Rough figures, taken from calculations and perturbed at random.

The approximate r2SCAN data give the ΔE_seg (deepest site) for selenium in platinum at 750 K as -1.39 eV.
This section concerns a phosphorus substitutional on germanium paired with hydrogen in an interstitial position in zinc-blende SiGe (ordered arrangement of the alloy atoms), whose E_bind (> 0 is attractive) for neutral defects in approximate HSE06 is about 1.78 eV.
The approximate HSE06 functional places the E_bind (> 0 is attractive) for (Ga_Zr-Si_Zr)× from Ga_Zr× + Si_Zr× for a gallium substitutional on zirconium paired with a silicon substitutional on zirconium in monoclinic ZrO₂ at about 0.98 eV.
At the approximate HSE06 level, the double acceptor level (-1/-2) above E_v for In on Sn's site next to In on Sn's site in rutile SnO2 (P42/mnm) is about 0.69 eV.
